Estimates, from a fitted model

For each compound: ML-estimated Debye characteristic temperature [K]; ML-estimated thermal conductivity k [W/(cm K)]
Mn₀.₉Mg₀.₁Bi intermetallic | 169 0.066
Sr₃CoPtO₆ (strontium cobalt platinum oxide) | 373 0.0187
Ce₂Re₃In₅ intermetallic | 196 0.051
LaCuSi3 | 425 0.272
Nb₀.₇V₀.₃ intermetallic | 288 0.240
Co₆TeW₆ | 330 0.055
YFe10.87Mo1.13 | 394 0.103
YbBa2Sb2 | 166 0.0094
Nb3Al2 | 448 0.258
YMnB₄ (yttrium manganese boride) | 841 0.160
PtGe₂Sm | 273 0.131
CeCuAs₂ (cerium copper arsenide) | 269 0.073
Ru₀.₈Ir₀.₂I₃ (ruthenium iridium iodide) | 124 0.0082
HfPtW | 291 0.104
Cs₃Na₃SmSb₃ (cesium sodium samarium antimonide) | 146 0.0055
B₄HBr₇O₇ | 190 0.0191
KIr2 (Fd-3m) | 208 0.157
HoCo₃O₄ (holmium cobalt oxide) | 409 0.0368
GdMgZn intermetallic | 243 0.123
VSiRuC | 509 0.191
TiMnSi (titanium manganese silicide) | 565 0.075
CoGeRh | 338 0.080
FeBi3Ga2 | 169 0.050
Ce₀.₉₄Gd₀.₀₆ intermetallic | 137 0.077